Provenance: each value below was estimated by a machine-learned model emulating the named method, and none was calculated or measured. Some random noise has been added.

Q: What is the ML-estimated r2SCAN+rVV10 interfacial work of separation for Pd (111)/tetragonal zirconia-structured HfO₂ (101) with a sheet density of 1.3e15 O atoms per cm² between film and substrate (remark: this method failed a lab check: a work of adhesion's change between two substrates)? A: 0.4 J/m^2.
The short answer is that the ML-estimated HSE06 binding energy (positive if bound) for neutral pair from neutral constituents for the vacancy-Pd pair (V(Ge)–Pd(i)) in zinc blende SiGe (ordered alloy structure) is about 3.4 eV.
ML-estimated HSE06 predicts the binding energy (positive if they attract) (between neutral defects) for the chlorine-phosphorus pair (Cl_i–P_Ge) in germanium to be 0.51 eV.
We report the ML-estimated HSE06 binding energy (positive if they attract) (between neutral defects) for Si-site S complexed with Ge-site C in zinc-blende SiGe (long-range-ordered alloy) as 1.2 eV.
ML-estimated r2SCAN+rVV10 relaxed film-substrate work of separation for N-terminated tungsten carbide-structured TaN (0001) coated with Cu (001), with B at a dose of 1.9e14 cm^-2 at the boundary (remark: this method has passed no lab check, and failed one on pairs that react): about 2.7 J/m^2.
The entry for Sc on Si's site next to Zn on Si's site in diamond cubic Si (Fd-3m) records the ML-estimated HSE06 E_bind (positive if bound) for neutral defects as about 1.5 eV.
The ML-estimated r2SCAN number for the relaxed work of separation (cost per unit area of detaching the film, with the impurity on the more favourable face) of the interface between Cu (001) and Al-terminated V₂AlC (0001) containing 6.0 Mg atoms per square nanometre (remark: not checked against measurements) is about 1.5 J/m^2.
At the ML-estimated HSE06 level, the interstitial detachment energy (cost of moving the added interstitial far from the cluster, all species neutral) for a vacant site bordered by one Be in substitutional positions in silicon with an interstitial Ti atom attached is 3.2 eV.
